Estimated by a model fitted to DFT

crystal  theory  remark  ideal work of separation [J m⁻²]
Ni3P(100) (I-4)/Cr(100) (Im-3m) junction  surrogate r²SCAN+rVV10  -  3.83
NdGa2(10-11) (P6/mmm)/PtSn(10-10) (P63/mmc) junction  surrogate r²SCAN+rVV10  -  1.99
Er(0001) (P63/mmc)/ZrO2(101) (P42/nmc) junction  surrogate r²SCAN+rVV10  this method failed a lab check: work of separation  2.32
P-3m1 AgScSe2(10-12) on I4/mmm KAgO(101)  surrogate r²SCAN+rVV10  -  0.39
B13C2(01-15) (R-3m)/Rh(111) (Fm-3m) junction  surrogate r²SCAN+rVV10  -  4.67
YMg(110) (Pm-3m)/GdNbO4(010) (C2/c) junction  surrogate r²SCAN+rVV10  this method failed a lab check: work of separation  1.6
ZrNi3(10-10) (P63/mmc)/SrGa4(101) (I4/mmm) junction  surrogate r²SCAN+rVV10  -  3.08
VB2(10-12) (P6/mmm)/Ba2ZrO4(001) (I4/mmm) junction  surrogate r²SCAN+rVV10  this method failed a lab check: work of separation  1.35
W(110) (Pm-3n)/ZnSe(110) (F-43m) junction  surrogate r²SCAN+rVV10  this method failed a lab check: work of separation  2.17
Au(110) (Fm-3m)/Ba2ZrS4(001) (I4/mmm) junction  surrogate r²SCAN+rVV10  this method failed a lab check: work of separation  1.06
Pd4S(001) (P-421c)/HoHg(100) (Pm-3m) junction  surrogate r²SCAN+rVV10  -  4.44
HfS3(001) (P21/m)/BaSnF6(11-20) (R-3) junction  surrogate r²SCAN+rVV10  -  0.26
TaSb2(20-1) (C2/m)/TiN(100) (Fm-3m) junction  surrogate r²SCAN+rVV10  -  1.23
Sc3InN(100) (Pm-3m)/TiC(100) (Fm-3m) junction  surrogate r²SCAN+rVV10  -  3.79
MgAu(110) (Pm-3m)/W2B(001) (I4/mcm) junction  surrogate r²SCAN+rVV10  -  3.29
Fm-3m LaTe(100) on F-43m LiAlSi(110)  surrogate r²SCAN+rVV10  this method failed a lab check: work of separation  0.85
GaSe(0001) (P63/mmc)/NiTiO3(0001) (R-3) junction  surrogate r²SCAN+rVV10  -  0.52
Pb(001) in contact with orthorhombic perovskite-type YAlO3(010)  surrogate r²SCAN+rVV10  this method failed a lab check: a work of adhesion's change between two substrates  1.11
NbC(100) (Fm-3m)/SnS2(0001) (P-3m1) junction  surrogate r²SCAN+rVV10  this method failed a lab check: work of separation  0.89
RbYS2(0001) (R-3m)/RbTbSe2(11-20) (R-3m) junction  surrogate r²SCAN+rVV10  -  0.28
TiW(110) (Fd-3m) [bcc (110)]/CdZnTe2(100) (P-4m2) [zincblende (110)] junction  surrogate r²SCAN+rVV10  this method failed a lab check: work of separation  2.07
Ti3Al(0001) (P63/mmc)/KAlF4(102) (P4/mbm) junction  surrogate r²SCAN+rVV10  this method failed a lab check: work of separation  0.61
Nb5Se4(100) (I4/m)/Mo3B2(110) (P4/mbm) junction  surrogate r²SCAN+rVV10  -  1.8
I4/mcm Ta2B(211) on Cmc21 MoP2(021)  surrogate r²SCAN+rVV10  -  3.7
RuSi(100) (P213)/Y2Ge2O7(001) (P43212) junction  surrogate r²SCAN+rVV10  -  1.08
ScGe(001) (Cmcm)/MoO3(100) (Pnma) junction  surrogate r²SCAN+rVV10  this method failed a lab check: work of separation  1.67
NbGe2(0001) (P6222)/Pt3Si(11-1) (C2/m) junction  surrogate r²SCAN+rVV10  -  3.3
TaN(10-11) (P-62m)/MgSiN2(010) (Pna21) junction  surrogate r²SCAN+rVV10  this method failed a lab check: work of separation  2.24
Zr3Te(110) (I-4)/TiCoSb(110) (F-43m) junction  surrogate r²SCAN+rVV10  this method failed a lab check: work of separation  3.6
Cu(111) (Fm-3m)/LiNbO2(0001) (P63/mmc) junction  surrogate r²SCAN+rVV10  this method failed a lab check: work of separation  1.06
Pm-3m YPt3(111) on I4/mmm Ba2ZrO4(001)  surrogate r²SCAN+rVV10  this method failed a lab check: work of separation  1.12
Tl(0001) on Mo-ended MoB2(0001) (rhombohedral MoB2 structure)  surrogate r²SCAN+rVV10  this method has passed no lab check, and failed one on pairs that react  2.24